1. amorphous SiO2/HfO2 with an oxide layer of 75% Be and 25% Lu: ML-DFT (r2SCAN) (remark: a learned potential made the glass; this method failed a lab check; the HfO2 is largely crystalline) threshold shift -0.034 V